ML-DFT (r2SCAN) predicts that Ba3Nb5O14N (Pc) has a conduction-band effective mass of 0.9 mₑ.